As4Se3S3 in Pmc21
functional: ML-DD-r²SCANH with spin-orbit coupling
estimated electronic band gap: 1.19 eV

silver aluminum fluoride (AgAlF6) in P-1, (01-1) surface, from the bulk band edges
functional: ML-DFT-r2SCAN
ionisation energy: 10.21 eV

Na2Zn2Ge7Sb2S14 in P21/c
functional: ML-r²SCAN+rVV10
shear elastic modulus: 15.9 GPa

Cu2CdSiSe4 in Pmn21, point defect Mg(i)
functional: an ML model of the study of a defect (r²SCAN, against HSE06's band edges)
remark: further charges may be stable
energy of formation of the defect with the Fermi energy at the gap centre, in the growth limit that favours it: 2.74 eV

amorphous Zr0.9Ga0.1O1.19N0.51 on 4H-SiC
functional: ML-r²SCAN with hybrid band edges
remark: a learned potential made the glass; this method failed a lab check
electron tunneling barrier: -0.28 eV

Al0.375Ga0.625P/GaAs heterojunction on GaP(001)
functional: ML-HSE06 + spin-orbit coupling
remark: this method failed a lab check
conduction-band offset (GaAs minus Al0.375Ga0.625P): 0.15 eV

Mo2SiP in Imm2
functional: ML-DFT-r2SCAN
formation enthalpy: -0.50 eV atom⁻¹

Ga3FeP4 in P-43m, P on Fe's site
functional: ML-DD-RSH-CAM
remark: further charges may be stable
charge-state transition level (0/1-) referenced to the VBM: 1.59 eV

Nb-Fe-Cu compound Nb2FeCu in I4/m, point defect V(Fe)⁰, μ_Fe at the Fe-rich limit
functional: ML-DFT-r2SCAN
energy of formation: 1.90 eV

Y5Mo3N8 in P4/mmm, (001) surface
functional: ML-DFT-r2SCAN
surface energy γ: 1.18 J/m^2

barium strontium scandium fluoride (Ba3Sr3Sc4F24) in I-4m2, T = 300 K
functional: ML-DFT-r2SCAN
lattice thermal conductivity κ_pure of isotopically pure material: 1.26 W/(m K)

zinc gallium titanium nitride (Zn3Ga4Ti6N14) in P3
functional: ML-DFT-r2SCAN
K0: 174 GPa